The room-temperature ML-estimated indentation hardness of Si2Zn11 comes to 2.59 GPa.

The room-temperature ML-estimated indentation hardness of Ti₂Sn₀.₈₅Pb₀.₁₅C comes to 5.4 GPa.